Calculated results with some random noise added

Calculations on the -1 state of vacancy-assisted N on As sites (with V_As) in zinc-blende AlAs with approximate r2SCAN yield a diffusion barrier (in all three dimensions) of 2.32 eV. Calculations on F_int^+1 in hafnon, HfSiO4 with approximate r2SCAN yield a migration barrier (along [1 0 0]) of 1.84 eV. With approximate HSE06, we obtain for the 1NN complex of Ge at a site normally held by Y with Al at a site normally held by Y in bixbyite Y2O3 (remark: some electrons of Al_Y–Ge_Y(-3) may be the host's own; some electrons of Al_Y–Ge_Y(-5) may be the host's own; Al_Y–Ge_Y(-5) may not be converged) a -3/-5 level, VBM-referenced of 5.28 eV. Calculations on a F atom occupying an O site next to a H atom at an interstitial site in litharge-type SnO with approximate HSE06 yield a thermodynamic charge transition level (+2/0) from the valence band of 0.13 eV. Calculations on Si at a site normally held by N and Ge occupying one Si site on neighbouring sites in beta-Si3N4 (P63/m) with approximate HSE06 (remark: Ge_Si–Si_N can rearrange into a lower defect) yield a +3/+2 level, VBM-referenced of 1.16 eV. With approximate HSE06, we obtain for the Zn_Ga-H_i pair in crystalline InGaZnO4, with Ga and Zn ordered in rows a thermodynamic charge transition level (+1/0) from the valence band of 0.41 eV. Calculations on Ga on As's site next to Zn on Ga's site in zinc-blende GaAs (F-43m) with approximate HSE06 yield a binding energy (positive if they attract) (between neutral defects) of 0.66 eV. With approximate HSE06, we obtain for a Ga atom occupying a Hf site paired with W in place of one Hf atom in HfZrO4 (Pc) (an ordered alloy) (remark: a level of Ga_Hf–W_Hf may be missing) a transition level for 0/-1 relative to the VBM of 4.2 eV.